{"compound": "glassy Se0.49P0.32As0.19", "method": "ML-r²SCAN+rVV10", "remark": "a learned potential made the glass", "E [GPa]": 16.7}
{"compound": "NbPd3/GaN(0001) stack", "method": "ML-r²SCAN with HSE06 band edges", "remark": "this method failed a lab check", "Ec − EF at the interface [eV]": 1.04}
{"compound": "monoclinic zinc tungsten oxide", "method": "ML-DFT (r2SCAN)", "static εr": 18.1}
{"compound": "Sc3CoSi3 (scandium cobalt silicide)", "space_group": "#12", "system": "(010) surface", "method": "ML-DFT (r2SCAN)", "work function Φ [eV]": 4.03}
{"compound": "ML BiOBr in contact with Ni(111)", "method": "ML-r²SCAN+rVV10 with HSE06 band edges", "remark": "this method failed a lab check", "Ec − EF at the interface [eV]": -0.49}
{"compound": "LaCo2AlO5 (lanthanum cobalt aluminum oxide)", "space_group": "#143", "method": "ML-r²SCAN+U, with HSE06's ε∞", "static εr": 18.1}
{"compound": "La-Y-In compound La5YIn3", "space_group": "#193", "system": "(0001) surface", "method": "ML-DFT (r2SCAN)", "work function Φ [eV]": 2.78}
{"compound": "TlBiSeS", "space_group": "#160", "system": "neutral Vac_S defect, S-rich", "method": "ML-r²SCAN+rVV10", "E_f [eV]": 2.14}
{"compound": "amorphous Ta70Al30 oxide", "method": "ML-DFT (r2SCAN)", "remark": "a learned potential made the glass", "E_form [eV atom⁻¹]": -2.96}
{"compound": "amorphous SiO2/HfO2 with an oxide layer of 75% Ac and 25% Sr", "method": "ML-DFT (r2SCAN)", "remark": "a learned potential made the glass; this method failed a lab check; the HfO2 is largely crystalline", "ΔVth [V]": -0.756}
{"compound": "glassy As0.4S0.32Ge0.12Se0.1Si0.06", "method": "ML-r²SCAN+D3", "remark": "a learned potential made the glass", "predicted electronic gap not counting tail states [eV]": 1.73}
{"compound": "Cu2Pd2O3 (copper palladium oxide)", "space_group": "#141", "method": "ML-PBEsol+U", "remark": "without LO-TO splitting", "highest optical phonon frequency at Γ [cm-1]": 647}
{"compound": "Gd(SO4)Cl", "space_group": "#36", "method": "ML-r²SCAN and HSE06", "static εr": 9.1}
{"compound": "Ni-Cu-Au compound Ni3CuAu2", "space_group": "#147", "method": "ML-DFT (r2SCAN)", "plasma energy ħω_p [eV]": 5.06}
{"compound": "Y2IrSi2", "space_group": "C2/m", "system": "(010) surface", "method": "ML-DFT (r2SCAN)", "nitrogen adsorption energy calculated with the r²SCAN functional [eV]": -1.93}
{"compound": "Ag2Al2S3Se", "space_group": "#5", "system": "Se_Al defect", "method": "ML-r²SCAN+rVV10 with HSE06 band edges", "remark": "further charges may be stable", "trap level Et − Ev (0/−) [eV]": 1.38}
{"compound": "Al3ZnMo2O10", "space_group": "P-1", "method": "ML-DFT (r2SCAN)", "r2SCAN-BTE orientationally averaged lattice thermal conductivity at 300 K in the isotopically pure limit [W/m-K]": 7.4}
{"compound": "Li3Ta8Os3Ir5Sn5Si3", "space_group": "Pmm2", "method": "ML-DD-RSH-CAM with spin-orbit coupling", "predicted band-gap energy [eV]": 0.94}
{"compound": "In4Ga3Sn4Rh3", "space_group": "Fmm2", "method": "ML-DFT (r2SCAN)", "remark": "without LO-TO splitting", "highest optical phonon frequency at Γ [cm-1]": 234}
{"compound": "Li2MgSiTe4", "space_group": "#121", "method": "ML-r²SCAN+rVV10", "electron effective mass m* [m_e]": 0.46}
{"compound": "MgNi2F6", "space_group": "P-31m", "system": "(10-11) surface", "method": "ML-r²SCAN+U", "ionization potential [eV]": 8.04}
{"compound": "BaSr2Ga4Si4O17", "space_group": "#99", "method": "ML-hybrid DFT (HSE06)", "high-frequency dielectric constant": 2.85}
{"compound": "Sr3CrN4", "space_group": "Pmn21", "method": "ML-HSE06 with spin-orbit coupling where it matters, over all directions", "electron effective mass m* [m_e]": 1.91}
{"compound": "Hf-Zr-Ag compound Hf5ZrAg6", "space_group": "#65", "system": "(001) surface", "method": "an ML model of the study of adsorption in HSE06+D4 (starting from r²SCAN's structures)", "energy of adsorption of HCOO from the D4-corrected HSE06 hybrid functional [eV]": -3.43}
{"compound": "glassy Te0.55Ge0.26S0.19", "method": "ML-DFT (r2SCAN)", "remark": "a learned potential made the glass", "dielectric constant κ (static)": 19.6}
{"compound": "La-Y-Ni compound LaY3Ni2", "space_group": "#12", "method": "ML-DFT (r2SCAN)", "predicted band-gap energy [eV]": 0.00}
{"compound": "NiSc2O5 (nickel scandium oxide)", "space_group": "#135", "method": "ML-r²SCAN+U", "predicted band-gap energy [eV]": 0.48}
{"compound": "Mg2NbN3", "space_group": "Fddd", "system": "(010) surface", "method": "ML-DFT (r2SCAN)", "specific surface energy [J/m²]": 1.16}
{"compound": "Ca-Sc-Co compound CaScCo2", "space_group": "#115", "system": "(211) surface", "method": "ML-RPBE", "Ead of H using RPBE [eV]": -0.68}
{"compound": "Ti3Al2Si4 (titanium aluminum silicide)", "space_group": "#70", "system": "(131) surface", "method": "ML-DFT (r2SCAN)", "work function Φ [eV]": 4.26}
{"compound": "ScGe on AlGaAs2(110)", "method": "ML-DFT (r2SCAN)", "interface energy per unit area [J/m²]": -0.09}
{"compound": "HfZr3Ti3SiO16", "space_group": "P1", "system": "at 300 K", "method": "ML-DFT (r2SCAN)", "κL (isotopically pure) [W/m-K]": 2.71}